Neural-network predictions for known or invented materials (not first-principles results).

When AlCr2VO6 (R3) is calculated with ML-r²SCAN+U and HSE06, the index of refraction (n) is 2.17.
When LaHfIr2Fe (I-4m2) is calculated with ML-r2SCAN, the λ at the reflectance dip is 494 nm.
We ran ML-r2SCAN on Co2Ni2TeS6 (Fmmm) and found that its volumetric mass density is 4.97 g/cc.
We ran ML-r2SCAN on Zr2Ni17 (R-3m) and found that its energy by which FM order is favored over the best competing order is 17 meV per magnetic atom.
We ran ML-r2SCAN on La8GaPd3Rh (Ama2) and found that its ε′(633 nm) is -6.1.
When cubic PtSn2(111) on hexagonal NbN(10-10) is calculated with ML-r²SCAN+rVV10, the work function difference (film minus the substrate) is -1.32 eV.
When a neutral vacant tantalum site (Va_Ta) in TaAgBi2SeO3 (Pmmm) (at the Ta-rich extreme) is calculated with ML-r2SCAN, the ΔM_net is 0.06 Bohr magnetons.
When NaCeAsCl4 (P1) is calculated with ML-r²SCAN+U, the m*_DOS,h is 11.4 m_0.
When C22H20N2O18Te2 (P-1) is calculated with ML-r²SCAN+rVV10 shifted to the HSE06 gap, the optical absorption edge at 1 μm⁻¹ (direct transitions only) is 3.46 eV.
We ran ML-r²SCAN+rVV10 on K2PbCl4 (Cmmm) and found that its cohesion energy calculated with SO coupling is 3.11 eV per atom.
We ran ML-r2SCAN on LiCuAl (P3m1) and found that its atomic volume is 13.6 Å³/atom.
When KInFe(PO4)2 (P21/c) is calculated with ML-r²SCAN+U, the μ_0M_s is 0.005 T.